# A fitted model's guesses for materials that may not exist

Crystal; Space group; Theory; Formation energy [eV/atom]
C10H15N3O4; #84; ML-HSE; -0.3